Approximate values: calculated results with some random noise added.

Method: approximate HSE06 + SOC; property: valence band lineup (Ge measured from In0.0625Al0.9375As); structure: the interface of Ge with InAlAs (In fraction 0.0625), pseudomorphic on Ge(110); value: 1.15 eV.
What does approximate HSE06 + SOC give for the valence band lineup (AlAs0.1875Sb0.8125 measured from Al0.1875Ga0.8125Sb) of AlAs0.1875Sb0.8125/Al0.1875Ga0.8125Sb on InAs(001)? about -0.5 eV.
Based on approximate HSE06 + SOC, the valence band lineup (In0.125Al0.375Ga0.5As0.125Sb0.875 measured from AlSb) for the interface of In0.125Al0.375Ga0.5As0.125Sb0.875 with AlSb, pseudomorphic on InAs(001) is estimated at 0.46 eV.
We consider In0.25Al0.75As0.5625P0.4375/In0.3125Ga0.6875P on GaAs(001), for which the approximate HSE06 + SOC valence band lineup (In0.25Al0.75As0.5625P0.4375 measured from In0.3125Ga0.6875P) is -0.17 eV.
In approximate HSE06 + SOC, the valence band lineup (Ge measured from MgS0.875Se0.125) associated with the interface of Ge with MgSSe (Se fraction 0.125), pseudomorphic on Ge(110) is 3.0 eV.
Q: What is the approximate dielectric-dependent hybrid + SOC valence band lineup (β-Al0.5In0.25Ga1.25O3 measured from β-AlIn0.25Ga0.75O3) for β-Al0.5In0.25Ga1.25O3/β-AlIn0.25Ga0.75O3 on β-AlIn0.25Ga0.75O3(010) (remark: this method failed a lab check: barrier for holes)? A: 0.2 eV.
Next is the interface of InAlP (In fraction 0.0625) with AlAsP (P fraction 0.5625), pseudomorphic on GaP(001), where approximate HSE06 + SOC puts the valence band lineup (In0.0625Al0.9375P measured from AlAs0.4375P0.5625) at about -0.15 eV.
Entry for the interface of SiGe (Ge fraction 0.90625) with SiGe (Ge fraction 0.75), pseudomorphic on Ge(001): approximate HSE06 + SOC valence band lineup (Si0.09375Ge0.90625 measured from Si0.25Ge0.75) = -0.09 eV.
